Properties predicted by machine learning for real and hypothetical materials

Task: estimate the ML-r2SCAN with HSE06's shift result for amorphous As19Ge14P14Te53 (remark: a learned potential made the glass; this method failed a lab check).
Answer: predicted E_g (Tauc) 0.59 eV

Task: estimate the ML-r2SCAN+rVV10 result for non-crystalline In2O3/Al2O3-doped SnO2 (11.8 mol% In2O3 and 6.5 mol% Al2O3) (remark: a learned potential made the glass).
Answer: formation energy -1.89 eV/atom

Task: estimate the ML-DFT (PBEsol) result for Fe2Ga3AlN6 (P1).
Answer: static relative permittivity 13.5

Task: estimate the ML-TASK result for Sc5Ge3N (No. 140).
Answer: predicted bandgap energy 0.00 eV

Q: What does ML-r2SCAN+rVV10 give for NiZn2SnP2Te2 (P-4m2)?
A: The rigidity modulus is 25.9 GPa.

Task: estimate the ML-r2SCAN+rVV10 result for bilayer Hf2PTe2 (remark: this method failed a lab check).
Answer: interfacial work of separation 0.355 J/m2

Task: estimate the ML-r2SCAN meta-GGA result for Pt3Al on a ZrO2 substrate (remark: a learned potential made the glass; this method failed a lab check).
Answer: EWF 4.77 eV

Task: estimate the ML-r2SCAN+rVV10 result for non-crystalline Sb33Ga33Ge19Al15 (remark: a learned potential made the glass).
Answer: Young's modulus (Y) 62 GPa

Task: estimate the ML-r2SCAN+rVV10 result for CdMgSe2 (No. 115) (calculated at 300 K).
Answer: isotope-pure lattice thermal conductivity (LTC) 7.3 W/(m·K)

Q: What does ML-HSE06 hybrid DFT give for Hg3InP3 (R3m)?
A: The predicted bandgap energy is 0.00 eV.

Task: estimate the ML-r2SCAN+rVV10 result for the LaScO3 (100)–CuPd (110) interface (remark: this method failed a lab check).
Answer: ideal work of separation (W_sep) 1.42 J/m2

Q: What does ML-r2SCAN meta-GGA give for the GaInF6(110) surface (No. 60) (from the bulk band edges)?
A: The ionization potential is 11.29 eV.